Estimates, from a fitted model

For each compound: ML-estimated linear thermal expansion coefficient [10⁻⁶ K⁻¹]; ML-estimated formation enthalpy [eV/at.]
K0.15Br0.85 44.9 -0.64
Ba5P3O12.025F0.99H0.01 14.9 -3.32
erbium trihydride 13.2 -0.62
Ti0.98Nb0.02 (Cmcm) 8.7 -0.02
Co2Sb0.98Bi0.02 13.3 -0.06
Fe5Cu2P 12.4 -0.11
BaZrGa2S6 (R3) 10.9 -1.52
Ga2Se5 (C2/m) 15.6 -0.52